Surrogate-model predictions

Q: What does ML-estimated r2SCAN give for the +2 state of Si in interstitial configuration in In2O3 in Ia-3 (bixbyite)?
A: The migration barrier is 1.65 eV.